| Formula | Method | Remark | Result |
|---|---|---|---|
| GaLa on amorphous HfO2 with 7 O/nm² between them | ML-r²SCAN | a learned potential made the glass | work of adhesion W_ad for rigid separation 3.23 J/m2 |
| LaInO3–SrZrO3 heterointerface (substrate: Ba0.5Ca0.5Zr0.75Ti0.25O3(001)) | an ML model of a dielectric-dependent hybrid with spin–orbit coupling | this method failed a lab check | CBO (SrZrO3 relative to LaInO3) 0.33 eV |